Properties predicted by machine learning for real and hypothetical materials:

| compound | symmetry | system | method | remark | transition level below conduction band (+1/0) [eV] |
|---|---|---|---|---|---|
| Nb$_{2}$Ba$_{4}$O$_{9}$ | P6$_{3}$/m, No. 176 | molybdenum incorporated on the niobium sublattice | ML-r2SCAN with HSE06 band edges | further charges may be stable | 1.65 |
| InBiS$_{3}$ | Pnma, No. 62 | palladium incorporated on the indium sublattice | ML-r2SCAN+rVV10 with HSE06 band edges | further charges may be stable | 1.17 |
| InAgSe$_{2}$ | I$\bar{4}$2d, No. 122 | lanthanum incorporated on the silver sublattice | ML-hybrid DFT (HSE06) | further charges may be stable | 0.02 |
| Ba$_{3}$MgO$_{4}$ | Amm2, No. 38 | oxygen-on-barium antisite defect | ML-hybrid DFT (HSE06) | further charges may be stable | 3.20 |
| BaNiO3 | #194 | yttrium at the barium position (YBa) | ML-r2SCAN with HSE06 band edges | further charges may be stable | 0.99 |
| BaSe | Fm$\bar{3}$m, No. 225 | bromine incorporated on the selenium sublattice | ML-hybrid DFT (HSE06) | further charges may be stable | 0.02 |
| SnPO$_{3}$F | P2$_{1}$/c, No. 14 | antimony incorporated on the tin sublattice | ML-hybrid DFT (HSE06) | further charges may be stable | 1.46 |
| AlAuIn | F-43m | Ni on In's site | ML-r2SCAN with HSE06 band edges | further charges may be stable | 0.84 |
| CdGeAsP | Cc, No. 9 | indium incorporated on the cadmium sublattice | ML-hybrid DFT (HSE06) | further charges may be stable | 0.00 |
| B$_{2}$AsP | I$\bar{4}$2d, No. 122 | phosphorus-on-boron antisite defect | ML-hybrid DFT (HSE06) | further charges may be stable | 0.39 |
| Cu3RaS4 | C222 | interstitial Ra | ML-r2SCAN with HSE06 band edges | further charges may be stable | 0.16 |
| SnZnCu$_{2}$Se$_{4}$ | I$\bar{4}$, No. 82 | antimony incorporated on the tin sublattice | ML-r2SCAN with HSE06 band edges | further charges may be stable | 0.28 |
| Zn$_{2}$BaO$_{3}$ | Immm, No. 71 | lanthanum incorporated on the barium sublattice | ML-hybrid DFT (HSE06) | further charges may be stable | 0.00 |
| CdMg$_{5}$S$_{6}$ | C2/m, No. 12 | gadolinium incorporated on the cadmium sublattice | ML-hybrid DFT (HSE06) | further charges may be stable; 4f levels left out | 0.03 |
| Cl2KNdO3Zn2 | R32, #155 | point defect Va_Cl | ML-r2SCAN with HSE06 band edges | further charges may be stable; 4f levels left out | 1.04 |
| Cd$_{3}$SiO$_{5}$ | P4/nmm, No. 129 | chlorine incorporated on the oxygen sublattice | ML-hybrid DFT (HSE06) | further charges may be stable | 0.00 |
| Mg5Al2Sn2Te4P4 | Fmm2 | Sn on Te's site | ML-DD-RSH-CAM | further charges may be stable | 1.08 |
| Cd2P2O7 | C2/m | N on O's site | ML-r2SCAN with HSE06 band edges | further charges may be stable | 4.70 |
| NdKS$_{2}$ | R$\bar{3}$m, No. 166 | promethium incorporated on the neodymium sublattice | ML-r2SCAN+rVV10 with HSE06 band edges | further charges may be stable; 4f levels left out | 3.07 |
| Li5Ca2Mg3N5 | P21/c | O on Li's site | ML-hybrid DFT (HSE06) | further charges may be stable | 2.42 |
| InZn$_{2}$LiS$_{4}$ | I$\bar{4}$2m, No. 121 | zinc-on-lithium antisite defect | ML-r2SCAN with HSE06 band edges | further charges may be stable | 0.06 |
| BiBS3 | Pnma | interstitial Li | ML-hybrid DFT (HSE06) | further charges may be stable | 0.06 |
| Y$_{2}$GeSe$_{4}$ | C2/m, No. 12 | yttrium-on-germanium antisite defect | ML-DD-RSH-CAM | further charges may be stable | 0.00 |